Surrogate-model predictions

ML-DFT-HSE06 predicts that P_Si-Na_i in alpha-quartz silica has a binding energy (positive if they attract) (between neutral defects) of 3.72 eV.